Predictions of a model fitted to DFT for real and hypothetical materials (not first-principles results).

We ran ML-r2SCAN meta-GGA on PdVCo [Imma] and found that its bare conduction-electron plasma energy Ep is 3.43 eV.